ML-r2SCAN+rVV10 gives BaCaS2 (P63mc) a m_h (∥ ab) of 1.78 m_0. ML-DFT-r2SCAN gives Ir2AlSe (Cmcm) a daylight transmittance of a 10 nm film of 28.1 %. ML-DFT-r2SCAN predicts that ZnAg2H4 (I41/a) has a Young's modulus E of 43.2 GPa. ML-DFT-r2SCAN predicts that Sr2CuZn4N3 (P-4m2) has a volume-specific absorption cross-section σ_abs/V of a small sphere in H₂O (400–700 nm) of 16.4 μm²/μm³.